Estimated by a model fitted to DFT

- NbIr (101) (P4/mmm) deposited on PtAl (110) (P2$_1$3): surrogate r²SCAN+rVV10 work of separation 3.71 J/m²
- P63/mcm Zr5Ge3(10-10) on Pnma YScO3(001): surrogate r²SCAN+rVV10 (remark: this method failed a lab check: work of separation) work of separation 2.67 J/m²
- Pm-3m CoAl(110) on Pnnm RuSb2(110): surrogate r²SCAN+rVV10 (remark: this method failed a lab check: work of separation) work of separation 1.8 J/m²
- TmAu (100) (Pm$\bar{3}$m) deposited on niobium phosphide (001) (I4$_1$md): surrogate r²SCAN+rVV10 work of separation 3.4 J/m²
- zirconium ditelluride (0001) (P$\bar{3}$m1) deposited on SrMg$_2$Sb$_2$ (0001) (P$\bar{3}$m1): surrogate r²SCAN+rVV10 (remark: this method failed a lab check: work of separation) work of separation 0.44 J/m²
- Pd$_2$B (110) (Pnnm) deposited on silver metasilicate (001) (P2$_1$2$_1$2$_1$): surrogate r²SCAN+rVV10 (remark: this method failed a lab check: work of separation) work of separation 2.05 J/m²
- P63/m Nb3S4(10-10) on Fm-3m RbBr(100): surrogate r²SCAN+rVV10 (remark: this method failed a lab check: work of separation) work of separation 0.78 J/m²
- vanadium (110) bonded to Al-ended aluminum diboride (0001): surrogate r²SCAN+rVV10 (remark: this method has passed no lab check, and failed one on pairs that react) work of separation 4.18 J/m²